Properties predicted by machine learning for known or invented materials (not simulated directly):

ML-r2SCAN+rVV10 run on IrO2(100)/MgSiAs2(001) (remark: this method failed a lab check) finished: work of separation W_sep = 3.16 J/m²
ML-HSE06 hybrid DFT run on 54SiO2-26.3Ta2O5-19.7In2O3 glass (mol%) (remark: a learned potential made the glass) finished: predicted gap with tail states = 4.81 eV
ML-r2SCAN+rVV10 run on amorphous Nb63Si37 oxide (remark: a learned potential made the glass) finished: elastic modulus (E) = 59 GPa
an ML model of a dielectric-dependent hybrid + SOC run on LaIn0.25Lu0.75O3/LaScO3 heterojunction, coherently strained to (001)-oriented PbHf0.5Sn0.5O3 (remark: this method failed a lab check) finished: hole barrier from LaIn0.25Lu0.75O3 into LaScO3 = 0.34 eV
ML-r2SCAN meta-GGA run on ordered Na1.5K0.5S (Ibam, orthorhombic), (010) surface plane finished: valence band maximum below the vacuum level = 3.83 eV
ML-r2SCAN meta-GGA run on Ta32Mg21Te47 glass (remark: a learned potential made the glass) finished: dielectric constant κ (static) = 18.2
ML-r2SCAN meta-GGA run on Mg3BaGe3 (P63/m, hexagonal) finished: formation energy per atom = -0.39 eV per atom
ML-r2SCAN meta-GGA run on Y3AgSb9Pb12 (Cmme, orthorhombic) finished: plasma energy ħω_p = 3.14 eV